# Neural-network predictions for known or invented materials (not simulated directly)

[ML-DFT-r2SCAN] (10-1) ZrSe2S surface (space group P2_1/m): ionization energy = 5.43 eV
[ML-r²SCAN+rVV10] Sr6Bi3As (space group P21/c), (010) surface: ionization energy = 3.01 eV